{"formula": "(01-18)-oriented Pt3Pd5Sn2 surface", "sg": "R-3m", "xc": "ML-DFT-r2SCAN", "surface formation energy [J m⁻²]": 1.4}
{"formula": "(10-14)-oriented Ba3Tl2O9 surface", "sg": "R-3c", "xc": "ML-DFT-r2SCAN", "surface formation energy [J m⁻²]": 0.5}